Surrogate-model predictions

Q: What does estimated HSE06 give for fluorine at a substitutional site neighboring a nickel interstitial defect in cubic diamond (C) (remark: shallow levels aren't counted)?
A: The trap depth E<sub>c</sub> − E<sub>t</sub> (2-/-) is 0.39 eV.